Note: every value here is a machine-learned estimate of the named method's result; none was calculated or measured. Some random noise has been added.

We consider the Sb-on-Si substitution in the interfacial region of Ni2Si/SiGe(001) (remark: an idealized interface), for which the estimated r2SCAN segregation energy (dopant energy at the best interface site minus that inside the semiconductor) is -0.88 eV.
Note on the first-neighbour pair formed by the Fe_i defect and substitutional Ag on the Al site in AlN: neutral binding energy (referenced to the two isolated neutral defects, positive if pairing is favoured) with estimated HSE06 is 4.9 eV.
Entry for the V(110)/rock salt-type HfC(110) junction incorporating an amount of B equivalent to 0.40 ML (remark: not checked against measurements): estimated r2SCAN relaxed adhesion energy (work per area to split the interface, minimized over which surface keeps the impurity) = about 5.0 J/m2.
For interstitial Cr located at the Si(001)/VN boundary (remark: an idealized interface), the segregation energy per atom (most stable interface position minus a position inside the semiconductor) at the estimated r2SCAN level of theory is -1.8 eV.
Note on the Ag(111)/VSi2(11-21) (C40 structure) junction incorporating Cl impurities at 5.7e14 cm⁻² (remark: not checked against measurements): impurity-modified work of separation with estimated r2SCAN is 0.4 J/m2.
